Rough figures, taken from calculations and perturbed at random

Within approximate HSE06, a La_Hf substitution next to a Si_Hf substitution in o-HfO2 (Pca21) is found to have a stabilization energy of the pair in La_Hf(-1) + Si_Hf(+1) → La_Hf–Si_Hf(0) of 0.61 eV.